Neural-network predictions for real and hypothetical materials (not calculations):

| Formula | Space group | Case | Theory | Ionization potential [eV] |
|---|---|---|---|---|
| AlFeGaInO6 (001) | C2/c | from the bulk band edges | ML-r2SCAN meta-GGA | 6.88 |
| C14H13NO5 (110) | P-1 | from the bulk band edges | ML-HSE06 hybrid DFT | 6.18 |
| CuF6Ge (010) | P-1 | from the bulk band edges | ML-r2SCAN meta-GGA | 8.68 |
| CaO6PdTe (0001) | P-31c | from the bulk band edges | ML-r2SCAN meta-GGA | 5.11 |
| Sc2Se4Zn (110) | I-4 | from the bulk band edges | ML-r2SCAN meta-GGA | 6.52 |
| CoSn(ScO3)2 | R-3 | (11-20) surface, from the bulk band edges | ML-HSE06 hybrid DFT | 6.88 |
| NbO5P (001) | P2_12_12_1 | from the bulk band edges | ML-r2SCAN meta-GGA | 9.36 |
| Cs6NbO8V (110) | I-43m | from the bulk band edges | ML-r2SCAN+rVV10 | 3.45 |